Estimated by a model fitted to DFT

P-Ti<sub>3</sub>AlC (111) on a hexagonal La (0001) substrate by ML-estimated r2SCAN+rVV10 → interfacial work of separation 3.2 J/m2
orthorhombic HfSi (210) on a delafossite PtCoO<sub>2</sub> (0001) substrate by ML-estimated r2SCAN+rVV10 → interfacial work of separation 5.8 J/m2
Ce(111) on Mo2N(101) (anti-anatase structure) by ML-estimated r2SCAN+rVV10 (remark: this method has passed no lab check, and failed one on pairs that react) → interfacial work of separation 3.7 J/m2
D0a Cu<sub>3</sub>Al (100) on an antifluorite K<sub>2</sub>S (111) substrate by ML-estimated r2SCAN+rVV10 (remark: this method failed a lab check: work of separation) → interfacial work of separation 0.4 J/m2
P-31c Ti3O(0001) on R-3m Bi2Te3(0001) by ML-estimated r2SCAN+rVV10 (remark: this method failed a lab check: work of separation) → interfacial work of separation 2.2 J/m2
cubic BaMoO<sub>3</sub> (100) on a cubic TaC (100) substrate by ML-estimated r2SCAN+rVV10 → interfacial work of separation 1.6 J/m2
orthorhombic SiSe<sub>2</sub> (010) on a tetragonal Ba<sub>3</sub>In<sub>2</sub>O<sub>6</sub> (001) substrate by ML-estimated r2SCAN+rVV10 → interfacial work of separation 0.3 J/m2
tetragonal Mo<sub>2</sub>N (101) on a body-centered cubic Na (110) substrate by ML-estimated r2SCAN+rVV10 → interfacial work of separation 1.4 J/m2
wurtzite CuI (11-20) on a hexagonal CdSe (11-20) substrate by ML-estimated r2SCAN+rVV10 → interfacial work of separation 0.7 J/m2
monoclinic Pt<sub>5</sub>Se<sub>4</sub> (001) on a cubic CsCl (110) substrate by ML-estimated r2SCAN+rVV10 (remark: this method failed a lab check: work of separation) → interfacial work of separation 0.4 J/m2
CuAu (101)/CeO<sub>2</sub> (111) by ML-estimated r2SCAN+rVV10 (remark: this method failed a lab check: a work of adhesion's change between two substrates) → interfacial work of separation 1 J/m2
monoclinic NbTe<sub>2</sub> (20-1) on a cubic LaCd (111) substrate by ML-estimated r2SCAN+rVV10 → interfacial work of separation 1.6 J/m2
tetragonal Pt<sub>3</sub>Ge (112) on a cubic AlP (110) substrate by ML-estimated r2SCAN+rVV10 (remark: this method failed a lab check: work of separation) → interfacial work of separation 2.1 J/m2
CuAu-type NbIr (110) on a hexagonal CuS (0001) substrate by ML-estimated r2SCAN+rVV10 → interfacial work of separation 2.8 J/m2
hexagonal Re (10-10) on an orthorhombic perovskite BaTiO<sub>3</sub> (010) substrate by ML-estimated r2SCAN+rVV10 (remark: this method failed a lab check: work of separation) → interfacial work of separation 1.5 J/m2
Al<sub>3</sub>Sc (111)/CdF<sub>2</sub> (111) by ML-estimated r2SCAN+rVV10 (remark: this method failed a lab check: a work of adhesion's change between two substrates) → interfacial work of separation 1.3 J/m2